Estimates, from a fitted model

Columns: ML-estimated Debye temperature θ_D [K]; ML-estimated bulk modulus [GPa]
In5Pd | 186, 61
Mn2Ti4O | 453, 169
TeMoSi | 308, 75
Bi0.5La0.5Br3 [P21/c] | 137, 19.0
Sn8IrLa2 | 209, 69
Tm0.96Te0.94S0.06 | 182, 67
YbSrO3 | 384, 121
Sb0.51Bi1.49Te3 | 161, 37.3